Estimates, from a fitted model

# ML-estimated volume per atom [Å³ per atom]; ML-estimated heat of formation [eV/atom]
MgSiTh (P$\bar{6}$2m) | 23.5 -0.58
Li$_3$Np$_2$O$_{14}$Se$_5$ | 14.48 -1.75
UHg5O6 | 17.27 -1.33
Pd$_3$S$_6$Tl$_2$U | 22.1 -0.74